Machine-learning estimates, not calculations

ML-HSE06 gives Si on Hf's site next to interstitial K in o-HfO2 (space group Pca21) an energy lowering upon pairing, Si_Hf(-2) + K_i(+1) → Si_Hf–K_i(-1) of 1.19 eV. ML-estimated HSE06 predicts that Re on Al's site next to interstitial H in wurtzite AlN (remark: shallow levels aren't counted) has a ε(+4/+3) − E_V of 0.01 eV.